Machine-learning estimates, not calculations

diamond cubic silicon, Ni–Ge defect pair (Ni_i–Ge_Si) | ML-estimated HSE | pair binding energy (neutral pair from neutral constituents, energy cost of separating the pair) -0.07 eV
IGZO (space group P2/m), Mn–Re defect pair (Mn_i–Re_In), an ordered alloy | ML-predicted HSE | pair binding energy (Re_In⁺ + Mn_i⁰ -> (Re_In–Mn_i)⁺, energy cost of separating the pair) 0.92 eV
4H-silicon carbide, Mn–Sb defect pair (Mn_i–Sb_Si) | surrogate HSE | pair binding energy (Sb_Si⁺ + Mn_i⁰ -> (Sb_Si–Mn_i)⁺, energy cost of separating the pair) 0.06 eV
carbon (space group Fd-3m), Be–Bi defect pair (Be_i–Bi_C) | ML-predicted HSE | pair binding energy (Bi_C⁻ + Be_i⁰ -> (Bi_C–Be_i)⁻, energy cost of separating the pair) 1.18 eV
hexagonal boron nitride, Cu–Ga defect pair (Cu_i–Ga_N) | estimated HSE | pair binding energy (Fermi energy at the valence band edge, energy cost of separating the pair) -1.11 eV
w-aluminum nitride, Sn–Si defect pair (Sn_Al–Si_Al) | surrogate HSE | pair binding energy (neutral pair from neutral constituents, energy cost of separating the pair) 2.07 eV
cubic scandia, Na–vacancy defect pair (Na_i–V_Sc) | ML-HSE | pair binding energy (V_Sc⁺ + Na_i⁺ -> (V_Sc–Na_i)²⁺, energy cost of separating the pair) 1.06 eV
rock-salt magnesium oxide, Mg–Sr defect pair (Mg_i–Sr_Mg) | surrogate HSE | pair binding energy (Sr_Mg⁰ + Mg_i⁺ -> (Sr_Mg–Mg_i)⁺, energy cost of separating the pair) 0.18 eV
zinc-blende indium phosphide, Ga–Ga defect pair (Ga_P–Ga_P) | surrogate HSE | pair binding energy (Ga_P⁻ + Ga_P⁻ -> (Ga_P–Ga_P)²⁻, energy cost of separating the pair) 0.32 eV
zinc-blende SiGe, Li–P defect pair (Li_i–P_Ge), an ordered alloy | surrogate HSE | pair binding energy (neutral pair from neutral constituents, energy cost of separating the pair) 0.18 eV
hafnium silicate (space group I41/amd), Cu–Ti defect pair (Cu_i–Ti_Hf) | surrogate HSE | pair binding energy (neutral pair from neutral constituents, energy cost of separating the pair) 3.54 eV
ferroelectric orthorhombic hafnia, P–Mg defect pair (P_O–Mg_Hf) | ML-HSE | pair binding energy (neutral pair from neutral constituents, energy cost of separating the pair) 4.38 eV
wurtzite gallium nitride, Na–Mn defect pair (Na_Ga–Mn_Ga) | estimated HSE | pair binding energy (Mn_Ga⁰ + Na_Ga⁻ -> (Mn_Ga–Na_Ga)⁻, energy cost of separating the pair) 1.15 eV
α-quartz silica (space group P3221), Y–As defect pair (Y_Si–As_Si) | estimated HSE | pair binding energy (As_Si⁺ + Y_Si⁻ -> (As_Si–Y_Si)⁰, energy cost of separating the pair) 1.57 eV
HZO (space group Pc), Ta–Hf defect pair (Ta_Hf–Hf_O), an ordered alloy | ML-estimated HSE | pair binding energy (Hf_O⁻ + Ta_Hf⁰ -> (Hf_O–Ta_Hf)⁻, energy cost of separating the pair) 1.68 eV
monoclinic zirconium dioxide (space group P21/c), F–vacancy defect pair (F_i–V_O) | estimated HSE | pair binding energy (neutral pair from neutral constituents, energy cost of separating the pair) 3.83 eV